interface of InxGa1−xP (x = 0.4375) with AlAs1−xPx (x = 0.375) on a (001) In0.25Al0.75As substrate by ML-HSE06 + spin-orbit coupling (remark: this method failed a lab check) -> CBO (AlAs0.625P0.375 relative to In0.4375Ga0.5625P) -0.16 eV
interface of ZnxCd1−xSe (x = 0.4375) with In0.125Al0.75Ga0.125Sb on a (001) In0.5Al0.5As substrate by ML-HSE06 + spin-orbit coupling (remark: this method failed a lab check) -> CBO (In0.125Al0.75Ga0.125Sb relative to Zn0.4375Cd0.5625Se) 0.77 eV
interface of AlxGa1−xAs (x = 0.4375) with InAs1−xPx (x = 0.875) on a (110) AlAs substrate by ML-HSE06 + spin-orbit coupling (remark: this method failed a lab check) -> CBO (InAs0.125P0.875 relative to Al0.4375Ga0.5625As) -0.52 eV
interface of In0.3125Ga0.6875As0.5Sb0.5 with AlxGa1−xP (x = 0.6875) on a (001) InP substrate by ML-HSE06 + spin-orbit coupling (remark: this method failed a lab check) -> CBO (Al0.6875Ga0.3125P relative to In0.3125Ga0.6875As0.5Sb0.5) -0.01 eV
interface of Hg0.375Cd0.625S0.5625Te0.4375 with InxGa1−xAs (x = 0.5) on a (001) InP substrate by ML-HSE06 + spin-orbit coupling (remark: this method failed a lab check) -> CBO (In0.5Ga0.5As relative to Hg0.375Cd0.625S0.5625Te0.4375) 0.15 eV
interface of ZnO with In0.375Al0.1875Ga0.4375N on a (0001) AlN substrate by ML-HSE06 + spin-orbit coupling (remark: this method failed a lab check) -> CBO (In0.375Al0.1875Ga0.4375N relative to ZnO) -0.39 eV
interface of Ge with Si1−xGex (x = 0.0625) on a (001) GaAs substrate by ML-HSE06 + spin-orbit coupling (remark: this method failed a lab check) -> CBO (Si0.9375Ge0.0625 relative to Ge) -0.66 eV
interface of AlxGa1−xN (x = 0.625) with MgxZn1−xO (x = 0.0625) on a (0001) AlN substrate by ML-HSE06 + spin-orbit coupling (remark: this method failed a lab check) -> CBO (Mg0.0625Zn0.9375O relative to Al0.625Ga0.375N) -1.13 eV
AlAs0.75Sb0.25/GaAs0.5625P0.4375 on AlAs0.4375P0.5625(001) by ML-HSE06 + spin-orbit coupling (remark: this method failed a lab check) -> CBO (GaAs0.5625P0.4375 relative to AlAs0.75Sb0.25) 0.52 eV
In0.875Ga0.125As/Al0.6875Ga0.3125As0.6875P0.3125 on GaSb(001) by ML-HSE06 + spin-orbit coupling (remark: this method failed a lab check) -> CBO (Al0.6875Ga0.3125As0.6875P0.3125 relative to In0.875Ga0.125As) 0.68 eV
Si0.9375Ge0.0625/Si0.78125Ge0.21875 on Si(001) by ML-HSE06 + spin-orbit coupling (remark: this method failed a lab check) -> CBO (Si0.78125Ge0.21875 relative to Si0.9375Ge0.0625) 0.05 eV
interface of GaAs1−xSbx (x = 0.4375) with InxAl1−xAs (x = 0.8125) on a (001) InP substrate by ML-HSE06 + spin-orbit coupling (remark: this method failed a lab check) -> CBO (In0.8125Al0.1875As relative to GaAs0.5625Sb0.4375) -0.32 eV
interface of InxGa1−xSb (x = 0.625) with AlSb on a (001) In0.375Al0.625As substrate by ML-HSE06 + spin-orbit coupling (remark: this method failed a lab check) -> CBO (AlSb relative to In0.625Ga0.375Sb) 0.29 eV
In0.625Ga0.375As0.1875P0.8125/In0.1875Al0.8125As on InP(110) by ML-HSE06 + spin-orbit coupling (remark: this method failed a lab check) -> CBO (In0.1875Al0.8125As relative to In0.625Ga0.375As0.1875P0.8125) 0.61 eV
interface of Si1−xGex (x = 0.125) with Si1−xGex (x = 0.3125) on a (001) Si0.6875Ge0.3125 substrate by ML-HSE06 + spin-orbit coupling (remark: this method failed a lab check) -> CBO (Si0.6875Ge0.3125 relative to Si0.875Ge0.125) 0.16 eV
Al0.5Ga0.5As0.3125Sb0.6875/MgSe0.5Te0.5 on InP(110) by ML-HSE06 + spin-orbit coupling (remark: this method failed a lab check) -> CBO (MgSe0.5Te0.5 relative to Al0.5Ga0.5As0.3125Sb0.6875) 0.06 eV
In0.875Ga0.125P0.4375Sb0.5625/In0.8125Al0.1875As on In0.625Al0.375As(001) by ML-HSE06 + spin-orbit coupling (remark: this method failed a lab check) -> CBO (In0.8125Al0.1875As relative to In0.875Ga0.125P0.4375Sb0.5625) -0.29 eV
interface of In0.4375Al0.1875Ga0.375P with GaSb on a (110) GaAs substrate by ML-HSE06 + spin-orbit coupling (remark: this method failed a lab check) -> CBO (GaSb relative to In0.4375Al0.1875Ga0.375P) -0.25 eV
GaSb/In0.25Al0.75As0.375Sb0.625 on InAs(001) by ML-HSE06 + spin-orbit coupling (remark: this method failed a lab check) -> CBO (In0.25Al0.75As0.375Sb0.625 relative to GaSb) 0.31 eV
interface of InxGa1−xAs (x = 0.5) with AlP1−xSbx (x = 0.0625) on a (001) InAs substrate by ML-HSE06 + spin-orbit coupling (remark: this method failed a lab check) -> CBO (AlP0.9375Sb0.0625 relative to In0.5Ga0.5As) 0.38 eV
interface of Al0.375Ga0.625As0.6875P0.3125 with AlxGa1−xAs (x = 0.8125) on a (001) GaAs substrate by ML-HSE06 + spin-orbit coupling (remark: this method failed a lab check) -> CBO (Al0.8125Ga0.1875As relative to Al0.375Ga0.625As0.6875P0.3125) -0.08 eV
interface of MgS1−xSex (x = 0.0625) with InxAl1−xP (x = 0.5) on a (001) GaAs substrate by ML-HSE06 + spin-orbit coupling (remark: this method failed a lab check) -> CBO (In0.5Al0.5P relative to MgS0.9375Se0.0625) -0.33 eV
In0.625Al0.375As0.5625P0.4375/Al0.625Ga0.375As0.125Sb0.875 on InP(001) by ML-HSE06 + spin-orbit coupling (remark: this method failed a lab check) -> CBO (Al0.625Ga0.375As0.125Sb0.875 relative to In0.625Al0.375As0.5625P0.4375) 0.41 eV
interface of In0.3125Al0.6875As0.625P0.375 with GaAs1−xPx (x = 0.375) on a (110) Ge substrate by ML-HSE06 + spin-orbit coupling (remark: this method failed a lab check) -> CBO (GaAs0.625P0.375 relative to In0.3125Al0.6875As0.625P0.375) 0.05 eV
interface of Si0.375Ge0.5625Sn0.0625 with Si1−xGex (x = 0.5) on a (001) Si substrate by ML-HSE06 + spin-orbit coupling (remark: this method failed a lab check) -> CBO (Si0.5Ge0.5 relative to Si0.375Ge0.5625Sn0.0625) -0.01 eV
Zn0.4375Cd0.5625Se0.75Te0.25/AlP on GaAs0.875Sb0.125(001) by ML-HSE06 + spin-orbit coupling (remark: this method failed a lab check) -> CBO (AlP relative to Zn0.4375Cd0.5625Se0.75Te0.25) 0.06 eV
interface of AlxGa1−xAs (x = 0.0625) with In0.1875Al0.0625Ga0.75As0.25P0.75 on a (001) GaAs substrate by ML-HSE06 + spin-orbit coupling (remark: this method failed a lab check) -> CBO (In0.1875Al0.0625Ga0.75As0.25P0.75 relative to Al0.0625Ga0.9375As) 0.22 eV
interface of AlxGa1−xAs (x = 0.6875) with Al0.75Ga0.25As0.875P0.125 on a (110) GaAs substrate by ML-HSE06 + spin-orbit coupling (remark: this method failed a lab check) -> CBO (Al0.75Ga0.25As0.875P0.125 relative to Al0.6875Ga0.3125As) -0.07 eV
In0.8125Ga0.1875As/Si on In0.625Al0.375As(001) by ML-HSE06 + spin-orbit coupling (remark: this method failed a lab check) -> CBO (Si relative to In0.8125Ga0.1875As) -0.03 eV
InSb/In0.4375Al0.5625As on GaSb(001) by ML-HSE06 + spin-orbit coupling (remark: this method failed a lab check) -> CBO (In0.4375Al0.5625As relative to InSb) -0.08 eV
interface of In0.1875Al0.375Ga0.4375As with In0.1875Al0.1875Ga0.625As0.75Sb0.25 on a (001) InP substrate by ML-HSE06 + spin-orbit coupling (remark: this method failed a lab check) -> CBO (In0.1875Al0.1875Ga0.625As0.75Sb0.25 relative to In0.1875Al0.375Ga0.4375As) -0.10 eV
interface of In0.25Al0.0625Ga0.6875P with In0.0625Al0.9375P0.625Sb0.375 on a (001) GaAs substrate by ML-HSE06 + spin-orbit coupling (remark: this method failed a lab check) -> CBO (In0.0625Al0.9375P0.625Sb0.375 relative to In0.25Al0.0625Ga0.6875P) -0.22 eV